Ca5Al2As6 (space group Pbam) by ML-r²SCAN + spin-orbit coupling → valence-band spin-splitting constant 0.0000 eV Å
K3Tl3PbBr8 (space group R-3m) by ML-r²SCAN+rVV10 → in-plane (ab) hole effective mass 2.03 m_0